ML-r2SCAN with HSE06 band edges gives phosphorus substituting for oxygen in monoclinic lanthanum orthoantimonate (LaSbO4) (P21/c, #14) (at the allowed chemical potentials that minimize its formation energy) (remark: further charges may be stable) a ΔH_f (E_F = E_VBM + E_g/2) of 5.50 eV. ML-r²SCAN gives a Mo3Ca/a-HfO2 stack, with 7 interfacial O atoms per nm² (remark: a learned potential made the glass) a W_sep (unrelaxed) of 2.99 J/m^2. ML-r2SCAN+U gives orthorhombic Ni2Ba7O9 (Ibam, #72) a G of 36.5 GPa. ML-r²SCAN predicts that triclinic Sr3SbP2Au2 (P-1, #2) (remark: without LO-TO splitting) has a highest phonon wavenumber at q = 0 (without LO–TO splitting) of 297 cm⁻¹. ML-r²SCAN gives the (1 0 0) face of cubic ThCa6O8 (Fm-3m, #225) a surface energy per unit area of 0.70 J/m^2. ML-r2SCAN+rVV10 gives a-AgTeSe (atomic ratio Ag:Te:Se = 21:60:19) (remark: a learned potential made the glass) a ΔE_f of 0.06 eV per atom. ML-r2SCAN+rVV10 with HSE06 band edges gives LaAsTe(001) [Pnma]/YPtSb(100) [F-43m] a valence band offset E_v(film) − E_v(substrate) of -0.69 eV. ML-r2SCAN and r2SCAN+rVV10 gives triclinic Mn2CaF12 (P-1, #2) an electronic contribution to the dielectric constant of 3.05. ML-r2SCAN+U gives monoclinic Cr2Ba3O6 (Cc, #9) (remark: without LO-TO splitting) a highest phonon wavenumber at q = 0 (without LO–TO splitting) of 652 cm⁻¹. ML-r²SCAN gives triclinic NaMnSe2O8 (P-1, #2) a hole effective mass m_p* of 9.4 mₑ. ML-r²SCAN predicts that monoclinic C10H6CuN4O4 (P21/c, #14) (remark: without LO-TO splitting) has a highest phonon wavenumber at q = 0 (without LO–TO splitting) of 3344 cm⁻¹. ML-r²SCAN gives cubic Al2MnTa3C (P-43m, #215) a G of 135 GPa. ML-r2SCAN with hybrid band edges predicts that a-Zr0.9La0.1O1.19N0.51/1L-WSe2 (remark: a learned potential made the glass; this method failed a lab check) has a conduction band offset E_c(insulator) − E_c(semiconductor) of 1.22 eV. ML-r2SCAN+rVV10 gives amorphous Si78Al22 oxynitride with 40% N (remark: a learned potential made the glass) a Young's modulus of 151 GPa. ML-r2SCAN with HSE06's shift gives a-La–Al–Ba–O–N (27.1 at.% La, 11.4 at.% Al, 5.2 at.% Ba, 42.8 at.% O and 13.5 at.% N) (remark: a learned potential made the glass; this method failed a lab check) an estimated Tauc bandgap E_g of 3.28 eV. ML-r2SCAN with HSE06's shift predicts that amorphous In48Si27Sn25 oxide (remark: a learned potential made the glass; this method failed a lab check) has an estimated Tauc bandgap E_g of 2.86 eV. ML-r²SCAN gives orthorhombic Zn2PoO3F2 (Pnma, #62) a m_e* of 1.51 mₑ. ML-r²SCAN predicts that rhombohedral tricalcium divanadate (Ca3V2O8) (R-3m, #166) (temperature: 300) has an average LTC at 300 K excluding isotope scattering, from r2SCAN Boltzmann transport calculations of 1.57 W m-1 K-1. ML-HSE06 gives RbMgSbO4 (P21/m) an estimated E_g of 4.33 eV. ML-r2SCAN+rVV10 with HSE06 band edges gives Sc2O2S(0001) [P63/mmc] contacted by TbMg(100) [Pm-3m] (remark: this method failed a lab check; 4f levels left out) an electron barrier height of 0.38 eV. ML-PBEsol gives CoSi4Ru8Rh (C2) a G of 118 GPa. ML-r2SCAN+U and HSE06 predicts that tetragonal CrMgF4 (I4/mcm, #140) has a static relative permittivity of 6.6. ML-r²SCAN gives an amorphous SiO2/HfO2 gate stack with 75% Y–25% Mo oxide dipole layer (remark: a learned potential made the glass; this method failed a lab check; the HfO2 is largely crystalline) a V_t shift of -0.318 V. ML-r²SCAN predicts that a-Si–Y–O–N (32.6 at.% Si, 1.7 at.% Y, 61.8 at.% O and 3.9 at.% N) (remark: a learned potential made the glass) has a DC dielectric constant of 4.53. ML-r2SCAN+rVV10 with HSE06 band edges gives AlGaAs2(001) [P-4m2] [zincblende (100)] contacted by Sr(0001) [P63/mmc] (remark: this method failed a lab check) an electron barrier height of 0.83 eV. ML-r2SCAN with HSE06 band edges predicts that lithium substituting for zinc in orthorhombic ordered Cd0.5Zn0.5S (Pna21, #33) (at the allowed chemical potentials that minimize its formation energy) (remark: further charges may be stable) has a ΔH_f (E_F = E_VBM + E_g/2) of 0.16 eV. ML-r²SCAN predicts that a-AlSe (atomic ratio Al:Se = 15:85) (remark: a learned potential made the glass) has a DC dielectric constant of 8.8. ML-r2SCAN+rVV10 with HSE06 band edges predicts that Ca(111) on CaMoO4(001) (scheelite structure) has an electron barrier height of 0.38 eV. ML-HSE06 gives the (01-12) face of rhombohedral TcZr7Pb7BaO24 (R3, #146) (from the bulk band edges) an ionisation energy of 4.91 eV. ML-r²SCAN gives the (01-14) face of trigonal Ti6InO3 (P-3m1, #164) a WF of 3.63 eV. ML-r2SCAN with HSE06 band edges predicts that Si vacancy in Ge2Si5As5 (P2/m) (in the growth that favours it most) (remark: further charges may be stable) has a ΔH_f (E_F = E_VBM + E_g/2) of 1.87 eV. ML-HSE06 predicts that tetragonal MgY2Ge2 (P4/mbm, #127) has an estimated E_g of 0.00 eV.